Formula, Theory, Remark, Modulus of elasticity in tension [GPa]
amorphous Zn0.55B0.25N0.2, ML-r2SCAN, a learned potential made the glass; the modulus is about 15% above a fully relaxed glass's, 86
amorphous Si0.53Al0.19B0.15Ti0.13O1.83, ML-r2SCAN+rVV10, a learned potential made the glass, 64
amorphous Al83H17 at 2.291 g/cm³, ML-r2SCAN+rVV10, a learned potential made the glass, 99
amorphous Ge0.12Si0.11Te0.31Se0.46, ML-r2SCAN+rVV10, a learned potential made the glass, 14.9
amorphous Al0.46Si0.25P0.16B0.13O1.785, ML-r2SCAN+rVV10, a learned potential made the glass, 75
amorphous Ta0.81Zn0.19, ML-r2SCAN, a learned potential made the glass; the modulus is about 15% above a fully relaxed glass's, 136
amorphous W52Pt48 oxide, ML-r2SCAN+rVV10, a learned potential made the glass, 48.8
amorphous Ni62Hf25Te13 oxide, ML-r2SCAN+rVV10, a learned potential made the glass, 103